A fitted model's guesses for possibly hypothetical materials:

Calculations on CaMn₄O₅ [I4/m, #87] with ML-r2SCAN+U yield a min(E_non-FM) − EFM of -51 meV per magnetic atom.
Calculations on Sc₅Cu₂Te [I4/mcm, #140] with ML-r2SCAN yield a Fermi velocity vF (rms) of 1.89 ×10⁵ m/s.
With ML-r2SCAN+rVV10 and r2SCAN, we obtain for Ca₅Te₄Se [P3m1, #156] a longitudinal d_max of 26.9 pC/N.
Calculations on CuRuBr₂F₄ [C2/m, #12] with ML-r2SCAN+rVV10 shifted to the HSE06 gap yield a Δn(λ → ∞) of 0.59.
Calculations on Y2Zn3Ga [Pmm2] with ML-r2SCAN yield a CIELAB lightness L* of 74.5.
With ML-r2SCAN with HSE06 band edges, we obtain for Si on As's site in IrAs3 [Im-3] (remark: further charges may be stable) a trap depth Ec − Et (−/0) of 0.75 eV.
With ML-r2SCAN, we obtain for Pd₂CuAl [P4/mmm, #123] (remark: probably metallic, and in good metals electrons carry most of the heat) a minimum lattice contribution to the thermal conductivity of 1.08 W/(m K).
Calculations on Ni₄ZnSnC₂ [P6̄m2, #187] with ML-r2SCAN (remark: probably metallic, and in good metals electrons carry most of the heat) yield a minimum lattice contribution to the thermal conductivity of 1.28 W/(m K).
Calculations on CaAl₂HfO₆ [Pnnm, #58] with ML-r2SCAN yield a lattice vibrational free energy at 50 K of 77.3 meV per atom.
With ML-r2SCAN, we obtain for BaRhIn₄Pt₂ [P4/mmm, #123] a T_vis of a 10 nm film of 33.6 %.
With ML-r2SCAN+rVV10 with HSE06 band edges, we obtain for Sr₃V₂O₈(0001) with a BaMoO₃(100) overlayer (remark: this method failed a lab check) a p-SBH of 4.42 eV.
With ML-r2SCAN, we obtain for LaAu₂Zn₃ [P6/mmm, #191] an E_coh of 3.04 eV per atom.